Formula  Space group  System  Theory  Remark  Result
YScO3(100) grown on Cu2O(111), fit 2  -  -  ML-r²SCAN+rVV10  this method failed a lab check  work of separation 1.6 J/m²
Bi3BS6  Cmc21, orthorhombic  -  ML-r2SCAN  -  mean electron effective mass 0.5 m_e
LaInO3(001) with a K(110) overlayer  -  -  ML-r²SCAN+rVV10  this method failed a lab check  work of separation 0.8 J/m²
a-Se-S-As-Te (35 at.% S, 17 at.% As and 8 at.% Te, balance Se)  -  -  ML-r²SCAN with HSE06's shift  a learned potential made the glass; this method failed a lab check  predicted Tauc gap 1.5 eV
amorphous Si51Y41Ti8 oxide  -  -  ML-r2SCAN  a learned potential made the glass  formation energy -3.3 eV/atom
CdGaAlHfAs4  I-4, tetragonal  -  ML-r²SCANh  -  static dielectric constant 12
La6Zn2Rh  P-31m, trigonal  -  ML-r²SCAN+rVV10  -  plasma frequency 2.7 eV
IrAsTe  Pmn21  -  ML-r2SCAN  -  bulk modulus 143 GPa
Cd(0001) on ZnGa2O4(001) (spinel structure)  -  -  ML-r²SCAN+rVV10  this method failed a lab check  work of separation 0.8 J/m²
Sc3Zr2N5  C2/m, monoclinic  (11-1) slab  ML-r2SCAN  -  work function 2.0 eV
Cs3AcBi2O6  P-3m1, trigonal  (10-11) slab  ML-r²SCAN+rVV10  -  ionization energy 3.7 eV
TiNb3Si2C2  P3m1, trigonal  (11-20) slab  ML-RPBE  -  adsorption energy of O by RPBE -1.9 eV
Mn24Ni5  C2, monoclinic  -  ML-r2SCAN  -  predicted band gap 0.0 eV
Al2SiO5(101) with a Tl(0001) overlayer  -  -  ML-r²SCAN+rVV10 with HSE06 band edges  -  electron barrier 2.3 eV
a-AsTe9  -  -  ML-r²SCAN+D3  a learned potential made the glass  formation energy 0.1 eV/atom
single-layer SnSe2 in contact with Nb(110)  -  -  ML-r²SCAN+rVV10 with HSE06 band edges  this method failed a lab check  electron barrier 0.6 eV